Machine-learning estimates

ML-HSE06 + SOC gives the junction between In0.0625Ga0.9375As and In0.0625Al0.9375P (substrate: Al0.0625Ga0.9375As(001)) (remark: this method failed a lab check) a valence-band offset (In0.0625Ga0.9375As minus In0.0625Al0.9375P) of 0.91 eV.